Output of a DFT surrogate

We ran ML-r2SCAN and r2SCAN+rVV10 on Cs3SbSe4 (#62) and found that its static dielectric constant is 7.6.